Neural-network predictions for real and hypothetical materials (not first-principles results):

compound & space group & functional & estimated band gap [eV] \\
\hline
Co3Fe15Ni2Te20 & P2/m, No. 10 & ML-r2SCAN & 0.00 \\
La2Ni2Pt & Immm, No. 71 & ML-r2SCAN & 0.00 \\